Estimated by a model fitted to DFT

Crystal & Method & Remark & Work of separation [J/m²] \\
\hline
HgPo(100) deposited on MgO(100) & ML-r2SCAN+rVV10 & this method failed a lab check: work of separation & 0.49 \\
Fd-3m ZnAl2O4(100) on I-42d ZnSnP2(100) & ML-r2SCAN+rVV10 & - & 1.58 \\
Ni$_3$Si(100) deposited on NbGa$_3$(101) & ML-r2SCAN+rVV10 & - & 4.15 \\
HoMg(110) deposited on Ru$_2$Si(010) & ML-r2SCAN+rVV10 & - & 3.58 \\
Ba$_2$ZrS$_4$(001) deposited on SiO$_2$(110) (I$\bar{4}$2d) & ML-r2SCAN+rVV10 & - & 1.83 \\
P63/mmc Sr(0001) on Pm-3m RbCaF3(100) & ML-r2SCAN+rVV10 & this method failed a lab check: work of separation & 0.34 \\
F-43m ZnTe(110) on Pm-3m BaZrO3(110) & ML-r2SCAN+rVV10 & - & 1.05 \\
hexagonal Co(0001) deposited on HfB$_{12}$(111) & ML-r2SCAN+rVV10 & - & 5.59 \\
ZrGe$_2$(010) deposited on ThRh$_3$(110) & ML-r2SCAN+rVV10 & - & 4.1 \\
BaAg$_2$(112) deposited on IrO$_2$(100) & ML-r2SCAN+rVV10 & - & 2.73 \\
Cmcm CaAg(010) on Pm-3m LaMg(100) & ML-r2SCAN+rVV10 & - & 1.09 \\
Cmcm BaPd(010) on Pm-3m NbIr3(110) & ML-r2SCAN+rVV10 & - & 2.39 \\
ZrSi$_2$(010) deposited on CaSe(100) & ML-r2SCAN+rVV10 & this method failed a lab check: work of separation & 0.94 \\
Cu$_{15}$Si$_4$(110) deposited on AlP(110) & ML-r2SCAN+rVV10 & this method failed a lab check: work of separation & 1.77 \\
W$_2$B(101) deposited on Ru(0001) & ML-r2SCAN+rVV10 & - & 5.44 \\
Ni$_3$Sn$_4$(001) deposited on Sc$_5$Ge$_3$(10$\bar{1}$0) & ML-r2SCAN+rVV10 & - & 2.51 \\
NbB$_2$(10$\bar{1}$1) deposited on Mg$_2$Si(111) & ML-r2SCAN+rVV10 & this method failed a lab check: work of separation & 1.31 \\
ZrRh$_3$(100) deposited on CeO$_2$(111) & ML-r2SCAN+rVV10 & this method failed a lab check: work of separation & 2.31 \\
LuNbO$_4$(22$\bar{1}$) deposited on KPrS$_2$(0001) & ML-r2SCAN+rVV10 & - & 0.4 \\
Ti$_3$B$_4$(001) deposited on TiS$_2$(0001) & ML-r2SCAN+rVV10 & this method failed a lab check: work of separation & 2.5 \\
ZrN(100) deposited on Ti$_3$AlC(100) & ML-r2SCAN+rVV10 & - & 2.75 \\
PtSi(101) deposited on ZrB$_{12}$(110) & ML-r2SCAN+rVV10 & - & 3.12 \\
Cu(111) deposited on RhSi(111) & ML-r2SCAN+rVV10 & - & 3.34 \\
Bi$_2$Ru$_2$O$_7$(111) deposited on FeP$_2$(010) & ML-r2SCAN+rVV10 & this method failed a lab check: work of separation & 2.05 \\